Estimates from a network trained on simulations for possibly hypothetical materials

Calculations on triclinic RuIr₅Zn₄Ti₂ (P1) with ML-r²SCAN yield a formation energy of -0.53 eV atom⁻¹.
With ML-r2SCAN+rVV10, we obtain for the tetragonal SnSe₃(100) surface (P4/nmm) a work function Φ of 5.17 eV.
Calculations on non-crystalline 37HfO₂–35WO₃–21GeO₂–7SiO₂ (mol%) with ML-r²SCAN (remark: a learned potential made the glass) yield an εs of 10.0.
Calculations on monolayer InSe on NiSi2(110) with ML-r2SCAN+rVV10 yield an unrelaxed work of adhesion of 0.33 J m-2.